Compound	Functional	Ideal work of separation (unrelaxed) [J/m2]
monolayer GaS on TaSe2	ML-r2SCAN+rVV10	0.25
Tl (0001)/single-layer MoSi₂N₄ contact	ML-r2SCAN+rVV10	0.33